compound  space group  case  functional  remark  result
RaAg$_2$O$_2$  R3m, No. 160  O self-interstitial  ML-r2SCAN with HSE06 band edges  further charges may be stable  (0/1-) acceptor level above the valence band 1.38 eV
BiMoO4F  Cm  (010) surface, from the bulk band edges  ML-HSE06  -  valence band maximum below the vacuum level 8.80 eV
amorphous 71SiO$_2$-19.7HfO$_2$-6.6B$_2$O$_3$-2.7Al$_2$O$_3$ (mol%)  -  -  ML-r2SCAN+rVV10  a learned potential made the glass  formation energy relative to the pure elements -3.04 eV per atom
amorphous As$_{24}$Sb$_7$Te$_{69}$  -  -  ML-HSE06  a learned potential made the glass  estimated electronic band gap ignoring tail states 1.21 eV